Task: estimate the ML-r²SCAN+rVV10 result for Ca4Sr3H14 (P-62m, No. 189).
Answer: E_f -0.66 eV per atom

Q: What does ML-r2SCAN give for Ti2MoGe (P4/mmm, No. 123)?
A: The E_f is -0.44 eV per atom.

Task: estimate the ML-r²SCAN+rVV10 result for PbSnS3 (I-4m2, No. 119).
Answer: E_f -0.50 eV per atom

Q: What does ML-r2SCAN give for Al4Se3(AsSe4)2 (P-1, No. 2)?
A: The E_f is -0.60 eV per atom.